Predictions of a model fitted to DFT for real and hypothetical materials (not calculations):

According to ML-r2SCAN meta-GGA, the (101) surface plane of Al4GaCuSe8 in P-42m, tetragonal has a r2SCAN-calculated hydrogen adsorption energy ΔE_H of 0.15 eV.

According to ML-r2SCAN meta-GGA, the (20-1) surface plane of Mg4Zr3 in C2/m, monoclinic has a r2SCAN-calculated fluorine adsorption energy ΔE_F of -2.54 eV.

At the ML-RPBE level, the (001) surface plane of InPd5 in C2/m, monoclinic shows a DFT (RPBE) adsorption energy for H* of -0.36 eV.

At the ML-RPBE level, the (001) surface of BaMg5Au2 in Immm shows a DFT (RPBE) adsorption energy for H* of -0.22 eV.

According to ML-r2SCAN meta-GGA, the (10-11) surface of CaLa2As3 in P-3m1 has a r2SCAN-calculated sulfur adsorption energy ΔE_S of -1.52 eV.

According to ML-RPBE, the (103) surface plane of Ni2TbGeN in I4mm, tetragonal has a DFT (RPBE) adsorption energy for H* of -0.20 eV.

At the ML-RPBE level, the (310) surface plane of CuIn5ZrBa10 in Pm-3m, cubic shows a ΔE_ads(CO) at the RPBE level of -1.46 eV.

According to ML-RPBE, the (120) surface of Ge2NiSn in Pmn21 has a DFT (RPBE) adsorption energy for O* of 0.40 eV.

According to ML-r2SCAN meta-GGA, the (0001) surface plane of PtSr8N4 in R-3m, rhombohedral has a r2SCAN-calculated chlorine adsorption energy ΔE_Cl of -3.07 eV.

According to ML-RPBE, the (061) surface plane of In5AuCa6 in Cmmm, orthorhombic has a DFT (RPBE) adsorption energy for H* of -0.31 eV.

According to ML-RPBE, the (10-13) surface of Hf3TaN2 in P63/mmc has a DFT (RPBE) adsorption energy for C* of 0.49 eV.

At the ML-RPBE level, the (113) surface plane of NiTi6Li in P-4m2, tetragonal shows a DFT (RPBE) adsorption energy for O* of -3.23 eV.

At the ML model of the study of adsorption in HSE06 (starting from r2SCAN's structures) level, the (110) surface plane of GaCsS2 in C2/c, monoclinic shows a CO adsorption energy (HSE06) of -0.06 eV.

According to an ML model of the study of adsorption in HSE06+D4 (starting from r2SCAN+rVV10's structures), the (011) surface plane of Sc2GeS5 in Pmm2, orthorhombic has a CO adsorption energy (HSE06+D4) of -0.64 eV.

According to ML-RPBE, the (123) surface plane of Co8Ge7 in P4/m, tetragonal has a DFT (RPBE) adsorption energy for H* of -0.42 eV.

At the ML model of the study of adsorption in HSE06+D4 (starting from r2SCAN+rVV10's structures) level, the (10-1) surface plane of Ga2InAs3 in Cc, monoclinic shows a HSE06+D4 adsorption energy of sulfur of -0.04 eV.

According to ML-RPBE, the (20-1) surface of MoCoPt6 in C2/m has a DFT (RPBE) adsorption energy for H* of -0.36 eV.

According to an ML model of the study of adsorption in HSE06 (starting from r2SCAN's structures), the (111) surface plane of CdHg4Dy3 in P4/mmm, tetragonal has an OH adsorption energy (HSE06) of -1.96 eV.

At the ML model of the study of adsorption in HSE06 (starting from r2SCAN's structures) level, the (10-10) surface plane of InZr4GeC2 in P-6m2, hexagonal shows an adsorption energy E_ads of H at the HSE06 level of -0.57 eV.

According to an ML model of the study of adsorption in HSE06 (starting from r2SCAN's structures), the (110) surface of CaMn2F6 in P42/mnm has an adsorption energy E_ads of H at the HSE06 level of 1.02 eV.

At the ML model of the study of adsorption in HSE06 (starting from r2SCAN+rVV10's structures) level, the (01-15) surface plane of Hf19C16As4 in R-3m, rhombohedral shows an adsorption energy E_ads of O at the HSE06 level of -0.61 eV.

According to an ML model of the study of adsorption in HSE06+D4 (starting from r2SCAN's structures), the (110) surface of HfTiSi2As2 in P4mm has a HSE06+D4 adsorption energy of chlorine of -1.99 eV.

At the ML-r2SCAN meta-GGA level, the (001) surface plane of BaZn2Ni3 in Cmmm, orthorhombic shows a r2SCAN-calculated hydrogen adsorption energy ΔE_H of -0.70 eV.

At the ML-RPBE level, the (001) surface of Ba2NiGe in P21/m shows a DFT (RPBE) adsorption energy for H* of -0.44 eV.

According to an ML model of the study of adsorption in HSE06+D4 (starting from r2SCAN's structures), the (010) surface of HfTaB3 in Cmcm has a HSE06+D4 adsorption energy of hydrogen of -1.37 eV.

According to ML-RPBE, the (110) surface plane of AuTa2Ti in P4mm, tetragonal has a DFT (RPBE) adsorption energy for N* of -2.54 eV.

At the ML-RPBE level, the (10-110) surface plane of NiMg4Ir2Co3 in R-3m, rhombohedral shows a ΔE_ads(OH) at the RPBE level of -0.92 eV.

According to an ML model of the study of adsorption in HSE06+D4 (starting from r2SCAN's structures), the (001) surface plane of IrHfSi in Pnma, orthorhombic has a HSE06+D4 adsorption energy of hydrogen of -1.06 eV.

According to an ML model of the study of adsorption in HSE06+D4 (starting from r2SCAN's structures), the (110) surface plane of Zn3Cu2Ni2Ge in I-42d, tetragonal has a HSE06+D4 adsorption energy of hydrogen of -0.46 eV.

At the ML-RPBE level, the (11-21) surface plane of NiTaP in P-62m, hexagonal shows a DFT (RPBE) adsorption energy for H* of -0.79 eV.

At the ML-r2SCAN meta-GGA level, the (110) surface of PtFe4Si2 in Pnnm shows a r2SCAN-calculated sulfur adsorption energy ΔE_S of -1.98 eV.

At the ML-RPBE level, the (10-10) surface plane of In2Ni2Mn in P-3m1, trigonal shows a DFT (RPBE) adsorption energy for H* of -0.34 eV.